Surrogate-model predictions

With surrogate HSE06, we obtain for Si migration by the vacancy mechanism in ZnTe in F-43m (zinc-blende, on Te's site, paired with a vacancy of Te, charge +2) a migration barrier of 1.38 eV.

Calculations on Cᵢ diffusion in zinc-blende gallium arsenide (q = +2) with ML-r²SCAN yield a migration barrier of 0.96 eV.

Calculations on Asᵢ diffusion in β-gallium oxide (q = -1) with estimated HSE06 yield a migration barrier of 0.72 eV.

With estimated r²SCAN, we obtain for Sᵢ diffusion in 4H-silicon carbide (q = -2) a migration barrier of 1.7 eV.

With ML-predicted HSE06, we obtain for Iᵢ diffusion in rock-salt magnesium oxide (q = +1) a migration barrier of 1.71 eV.

With ML-predicted r²SCAN, we obtain for As migration by the interstitial mechanism in C in Fd-3m (diamond-cubic, charge +1) a migration barrier of 4.52 eV.

Calculations on Si-vacancy-assisted migration of Si-site Pt in orthorhombic nickel monosilicide with surrogate r²SCAN yield a migration barrier of 1.9 eV.

Calculations on Br migration by the interstitial mechanism in CdTe in F-43m (zinc-blende, charge +1) with ML-r²SCAN yield a migration barrier of 0.6 eV.

With surrogate r²SCAN, we obtain for Fe migration by the interstitial mechanism in AlN in P63mc (wurtzite, charge +3) a migration barrier of 2.01 eV.

With ML-r²SCAN, we obtain for Cdᵢ diffusion in ordered ferroelectric Hf₀.₅Zr₀.₅O₂ (q = +2) a migration barrier of 1.76 eV.

With surrogate HSE06, we obtain for Mn migration by the interstitial mechanism in InGaZnO4 in P2/m (ordered crystalline, charge +4) a migration barrier of 1.54 eV.

With ML-estimated r²SCAN, we obtain for Feᵢ diffusion in wurtzite gallium nitride (q = +3) a migration barrier of 1.47 eV.